compound  functional  remark  modulus of elasticity [GPa]
amorphous AgGeTeS (atomic ratio Ag:Ge:Te:S = 10:6:25:59)  ML-r²SCAN+rVV10  a learned potential made the glass  21.3
amorphous GeSiTe (atomic ratio Ge:Si:Te = 22:48:30)  ML-r²SCAN+rVV10  a learned potential made the glass  53
amorphous C:H (64 at.% C and 36 at.% H, density 2.023 g/cm³)  ML-r²SCAN+rVV10  a learned potential made the glass  183
amorphous MgCN (atomic ratio Mg:C:N = 26:35:39, density 2.613 g/cm³)  ML-r²SCAN+rVV10  a learned potential made the glass  198
amorphous Ta$_{16.7}$Bi$_{14}$Al$_{2.7}$O$_{66.7}$  ML-r²SCAN+rVV10  a learned potential made the glass  70
amorphous 58SnO$_{2}$-23.5Ga$_{2}$O$_{3}$-18.5WO$_{3}$ (mol%)  ML-r²SCAN+rVV10  a learned potential made the glass  108
amorphous GeTeSeS (atomic ratio Ge:Te:Se:S = 44:7:33:16)  ML-r²SCAN+rVV10  a learned potential made the glass  26.3
amorphous B$_{25.6}$Sn$_{12}$O$_{62.4}$  ML-r²SCAN+rVV10  a learned potential made the glass  60